Approximate values: calculated results with some random noise added.

The table lists the approximate HSE06 E_bind (neutral defects, positive if bound) for a silicon-for-boron substitution adjacent to a silicon-for-boron substitution in BN (F-43m, #216) as 1.87 eV.
The entry for a beryllium-for-boron substitution adjacent to a beryllium-for-boron substitution in c-BAs records the approximate HSE06 E_bind (neutral defects, positive if bound) as -0.36 eV.
For F on S's site next to O on S's site in 2H-MoS2 (P63/mmc), approximate HSE06 gives the E_bind (neutral defects, positive if bound) as about 0.24 eV.
Approximate HSE06 | an yttrium-for-zirconium substitution adjacent to a nitrogen-for-oxygen substitution in monoclinic ZrO2 | E_bind (neutral defects, positive if bound) | about 1.15 eV
